Machine-learning estimates, not calculations

We ran ML-r2SCAN+rVV10 on a monoclinic HZO (001) [ferroelectric hafnia (100)]/disilicon dinitride oxide (110) stack and found that its W_sep is 2.78 J/m2. We ran ML-r2SCAN+rVV10 on I4/mmm Hf3Te2(001) on F-43m InAs(110) (remark: this method failed a lab check: work of separation) and found that its W_sep is 0.31 J/m2. When a NdZn (110)/gadolinium vanadate (110) stack is calculated with ML-r2SCAN+rVV10 (remark: this method failed a lab check: work of separation), the W_sep is 1.62 J/m2. We ran ML-r2SCAN+rVV10 on Pd(001) on TaN(10−10) (tungsten carbide structure) (remark: this method has passed no lab check, and failed one on pairs that react) and found that its W_sep is 2.45 J/m2. We ran ML-r2SCAN+rVV10 on a Co2Al9 (001)/lead sulfide (110) stack (remark: this method failed a lab check: work of separation) and found that its W_sep is 1.25 J/m2. When a PdCu3 (110)/lutetium tantalate (010) stack is calculated with ML-r2SCAN+rVV10 (remark: this method failed a lab check: work of separation), the W_sep is 0.85 J/m2. We ran ML-r2SCAN+rVV10 on a hafnium (0001)/indium phosphide (111)B stack (remark: this method failed a lab check: work of separation) and found that its W_sep is 3.25 J/m2. We ran ML-r2SCAN+rVV10 on a titanium digermanide (111)/monoclinic hafnium oxide (111) stack (remark: this method failed a lab check: work of separation) and found that its W_sep is 0.86 J/m2. When a nickel germanide (011)/strontium sulfide (100) stack is calculated with ML-r2SCAN+rVV10 (remark: this method failed a lab check: work of separation), the W_sep is 0.64 J/m2. We ran ML-r2SCAN+rVV10 on Cu3Au(111) on HfSi2(111) (C49 structure) (remark: this method has passed no lab check, and failed one on pairs that react) and found that its W_sep is 2.67 J/m2. When P63/mmc Tc(10-10) on Fm-3m ZrN(100) is calculated with ML-r2SCAN+rVV10, the W_sep is 3.15 J/m2. We ran ML-r2SCAN+rVV10 on a bismuth (01-15)/lanthanum copper oxysulfide (101) stack (remark: this method failed a lab check: work of separation) and found that its W_sep is 0.49 J/m2. When an argon (110)/Li2CeP2 (0001) stack is calculated with ML-r2SCAN+rVV10, the W_sep is 0.11 J/m2. When a molybdenum (100)/niobium arsenide (101) stack is calculated with ML-r2SCAN+rVV10, the W_sep is 4 J/m2. We ran ML-r2SCAN+rVV10 on P-3m1 CaMg2Bi2(0001) on Pnma MoO3(100) and found that its W_sep is 1.18 J/m2. We ran ML-r2SCAN+rVV10 on Li(110) on OsO2(101) (rutile structure) (remark: this method has passed no lab check, and failed one on pairs that react) and found that its W_sep is 2.86 J/m2.